Calculated results with some random noise added

## HfO2 (Pca21), Ta_Hf substitutional defect and one N atom in place of a host O atom side by side
approximate HSE06 results
remark: some electrons of N_O–Ta_Hf(-4) may be the host's own; some electrons of N_O–Ta_Hf(-5) may be the host's own; N_O–Ta_Hf(-5) may not be converged
transition level for -4/-5 relative to the VBM: 6.02 eV

## 4H-SiC, B on the C site paired with substitutional Si on the C sublattice
approximate HSE06 results
0/-1 thermodynamic level (from VBM): 1.6 eV

## monoclinic Ga2O3, Zn at a Ga site paired with an O vacancy
approximate HSE06 results
complex binding energy, Zn_Ga(-1) + v_O(0) → Zn_Ga–v_O(-1): 0.64 eV